Compound	Space group	Case	Theory	Remark	Result
Zn3Al2GeSe4	C2	(201) surface	ML-r2SCAN+rVV10	-	surface formation energy 0.71 J m⁻²
tetragonal Sn(101)/hexagonal BN(0001) interface	-	-	ML-r2SCAN+rVV10 with HSE06 band edges	this method failed a lab check	φ$_{Bn}$ 2.78 eV
As$_4$Ba$_3$O$_{12}$	P4/mmm	-	ML-HSE06	-	predicted band gap 0.23 eV
Cr$_2$Nb$_2$Y	I4/mmm	neutral Cr vacancy (VCr), Cr-rich	ML-r2SCAN	-	ΔE$_f$ 1.60 eV
BaIn2Sb2	R-3m	-	ML-r2SCAN+rVV10	-	shear modulus μ 23.0 GPa
Cr$_2$Mn$_{13}$O$_{24}$(0001) surface	P-3	-	ML-r2SCAN	-	IP 4.86 eV
AlN–InAlN (In fraction 0.1875) heterointerface on a (10−10) GaN substrate	-	-	ML-HSE06 with spin–orbit coupling	this method failed a lab check	valence-band offset (AlN minus In$_{0.1875}$Al$_{0.8125}$N) -0.30 eV
Ba$_2$GeN$_2$	Cmce	-	ML-r2SCAN	-	shear modulus μ 21.2 GPa